Approximate values: calculated results with some random noise added.

For Ti on Hf's site next to a vacancy of Si in HfSiO4 (I41/amd) (remark: Ti_Hf–v_Si(0) can rearrange into a lower defect; the host may rearrange around Ti_Hf–v_Si(0); Ti_Hf–v_Si can rearrange into a lower defect; v_Si(0) can rearrange into a lower defect; v_Si can rearrange into a lower defect), we find the approximate hybrid DFT (HSE06) binding energy (neutral pair from neutral constituents, positive = bound) to be about 0.50 eV.
Next is vacancy-assisted diffusion of substitutional Mo on Ti sites in hcp Ti, where approximate DFT (r2SCAN) puts the activation energy for diffusion at 1.9 eV.
When the complex formed by substitutional N on the O site and a H interstitial in alpha-quartz SiO2 (P3_221, #154) is treated with approximate DFT (r2SCAN), the binding energy ((N_O-H_i)^{×} formed from N_O′ + H_i^{•}, positive = bound) is 4.0 eV.
For S for Ge in plane 1 (site 7, with 3 Ti, 2 Ge and 1 Si as neighbours) at a contact of amorphous Ti0.50(Si,Ge)0.50 on Si0.5Ge0.5, wide sample 3, the n-SBH change expected from approximate HSE06 + spin-orbit coupling is about 0.02 eV.
This section concerns the complex formed by substitutional Ag on the Zn site and substitutional Li on the Zn site in ZnO, whose (-1/-2) CTL above the VBM in approximate DFT (r2SCAN) is 0.90 eV.
Note that the approximate DFT (r2SCAN) segregation energy relative to bulk silicon for interstitial F at the GaP/Si(001) interface (1.69 × 10¹⁴ atoms per square centimeter) is about -0.41 eV.
Question: For Al on Zn's site next to Cl on Se's site in zinc-blende ZnSe (F-43m), what is the binding energy (Fermi energy at mid-gap, positive = bound) in approximate hybrid DFT (HSE06)? Answer: -1.0 eV.
For reference, the approximate r2SCAN+rVV10 with HSE06 band edges barrier height for holes going from WTeS to Mo0.5W0.5Se2 for the 2D heterostructure Mo0.5W0.5Se2/WTeS (remark: this method failed a lab check: barrier for holes) is -0.43 eV.
In approximate r2SCAN+rVV10 with HSE06 band edges, the barrier height for holes going from WSTe to ZrSe2 associated with ZrSe2 on WSTe (remark: unreliable, as it has next to no gap; this method failed a lab check: barrier for holes) is 0.5 eV.
The predicted E_rel (lowest found at r = 4.7 Å, q = 0, zero at the nearest pair) for the complex formed by substitutional Be on the Ga site and substitutional O on the As site in GaAs, using approximate DFT (r2SCAN), is 0.4 eV.
Based on approximate DFT (r2SCAN), the highest transition state energy for dopant hopping for vacancy-assisted diffusion of substitutional As on N sites in hexagonal BN (charge state +1) is estimated at about 4.06 eV.
Entry for vacancy-assisted diffusion of substitutional S on O sites in rutile TiO2 (charge state +2): approximate DFT (r2SCAN) migration barrier in the (0 0 1) plane = about 1.75 eV.
Going by approximate r2SCAN+rVV10 with HSE06 band edges, the barrier height for electrons going from Lu2Si2O7 to Ge2Sb2Te5 for the Ge2Sb2Te5(0001)/Lu2Si2O7(010) interface should be about -4.19 eV.
When the interface between the Si0.5Ge0.5 film and the Si(111) substrate (remark: the alloy is an ordered stand-in) is treated with approximate DFT (r2SCAN), the barrier height for holes going from Si0.5Ge0.5 to Si is about 0.12 eV.
